Within ML-r²SCAN+rVV10, FrGaSe2 [C2/c, #15] (remark: without LO-TO splitting) is found to have an ω_max(Γ) of 277 cm-1. Within ML-DFT-PBEsol, Ge4Hf5Ta (120) [Pmc21, #26] is found to have a workfunction of 4.12 eV.